amorphous Ga24Sb13Ge15Se27Si21 by ML-r2SCAN+D3 (remark: a learned potential made the glass) -> predicted gap without tail states 1.48 eV
amorphous As76Al24 oxynitride with 26% N by ML-HSE06 (remark: a learned potential made the glass) -> predicted gap with tail states 3.57 eV
amorphous Ta67Si33 oxynitride with 34% N by ML-r²SCAN (remark: a learned potential made the glass) -> predicted gap with tail states 2.45 eV
amorphous As28Ge19Ga20S33 by ML-r2SCAN+D3 (remark: a learned potential made the glass) -> predicted gap without tail states 1.60 eV
a-As31Te18S51 by ML-HSE06 (remark: a learned potential made the glass) -> predicted gap without tail states 2.09 eV
amorphous 27.9Y2O3–15Ta2O5–28.6MgO–28.6SiO2 (mol%) by ML-HSE06 (remark: a learned potential made the glass) -> predicted gap with tail states 5.20 eV
a-Al0.4Si0.37Y0.23O0.896N0.526 by ML-HSE06 (remark: a learned potential made the glass) -> predicted gap with tail states 4.26 eV
a-Sb33As19Se26Te22 by ML-r2SCAN+D3 (remark: a learned potential made the glass) -> predicted gap without tail states 1.18 eV
amorphous Sc48Si30Y19Ti3 oxide by ML-HSE06 (remark: a learned potential made the glass) -> predicted gap with tail states 5.14 eV
a-Ga13Se3Te59S25 by ML-HSE06 (remark: a learned potential made the glass) -> predicted gap without tail states 1.34 eV
a-Al0.66Si0.34O1.215N0.304 by ML-r²SCAN (remark: a learned potential made the glass) -> predicted gap with tail states 3.52 eV
a-Ga22Sb9Ge69 by ML-r2SCAN+D3 (remark: a learned potential made the glass) -> predicted gap without tail states 1.39 eV